Estimates, from a fitted model

# ML-estimated band gap [electron volts]; ML-estimated ΔH_f [eV/atom]
HgAgAsSe₃: 1.44 -0.17
Pnma Li₂TeS₂: 1.74 -0.9
HgLiAs₃O₉: 3.61 -1.4
SnSbI: 1.05 -0.27
Bi0.7Y0.3VO4: 2.60 -2.3
Zr4CaAl2Pt2O16: 2.95 -2.9
TaTl₃O₄: 2.76 -1.7
Na6Mg2Te5Cl2O16: 3.93 -1.8
Ce₃Fe₂CsO₇: 1.80 -2.9
InCeS3: 1.23 -1.6
Ti₀.₀₆Ge₀.₉₄Te₂: 0.37 -0.14
Cmc2₁ MgCa₂As₂: 1.76 -1.2
LuSbTe₃: 0.47 -0.77
Cd₀.₆₇Zn₀.₃₃Tl₂SnSe₄: 1.32 -0.49
ScRbTe₂: 1.70 -1.4
Co₃Ni₄Pr₂O₁₀: 1.92 -1.9
Fm-3m Cs1.92Rb0.08SnIBr5: 2.27 -1.4
Pnma Fe₂BiNdO₆: 1.86 -2.2
Ce₃AsO₇: 3.11 -3.2
YbP₂LaO₈: 4.39 -3.3
CsLaCu2SnTe5: 0.74 -0.80
PrNO₄: 4.21 -1.8
Fe₄.₇₁Co₀.₂₉Cu₆.₃₃S₇O₄: 0.58 -0.70
AgScTe₂: 0.79 -0.9
Cmce OSiB₆: 2.95 -0.64
ZnHg₃O₂Br₄: 2.52 -0.80
CuSm₃LaS₄O₇: 2.10 -2.6
Mg₅Sb₃O₉F: 3.81 -2.4
Y₀.₉Sc₀.₁VWO₆: 1.70 -2.9
Yb6Tl2TeO12: 3.31 -2.9
CuCSI₀.₀₁N₀.₂₅Cl₀.₇₅: 2.64 -0.12
PtRb₃I₅: 1.49 -1.2